Surrogate-model predictions

[estimated r²SCAN+rVV10] Pnma LaAsTe(101)/R-3m CaGa2As2(11-20) junction: ideal work of separation (W_sep) = 0.64 J/m²
[estimated r²SCAN+rVV10] P63/mmc NiAs(10-10)/Fm-3m Al(111) junction: ideal work of separation (W_sep) = 1.58 J/m²